Estimates for ideal, clean interfaces

| Compound | Functional | Remark | Work of separation [J/m²] |
|---|---|---|---|
| MgCu₂(110) on a hexagonal cobalt(0001) substrate | ML-predicted r²SCAN+rVV10 | - | 3 |
| silicon disulfide (010) on a cubic lead titanate (100) substrate | ML-predicted r²SCAN+rVV10 | - | 0.5 |
| vanadium nitride (100) on a lead zirconate (011) substrate | ML-predicted r²SCAN+rVV10 | this method failed a lab check: work of separation | 0.9 |
| CsHgF₃(100) on a BaMg₂Sb₂(10-11) substrate | ML-predicted r²SCAN+rVV10 | - | 2.3 |
| Nb₃B₂(110) on a neodymium antimonide (100) substrate | ML-predicted r²SCAN+rVV10 | - | 2.4 |
| cadmium(0001) in contact with palladium silicide (10−11) | ML-predicted r²SCAN+rVV10 | this method has passed no lab check, and failed one on pairs that react | 1.9 |
| TmNiSb(110) on a tantalum(V) nitride (023) substrate | ML-predicted r²SCAN+rVV10 | - | 1.8 |
| Pt₂Ge₃(001) on a silver thioarsenite (11-20) substrate | ML-predicted r²SCAN+rVV10 | this method failed a lab check: work of separation | 1.2 |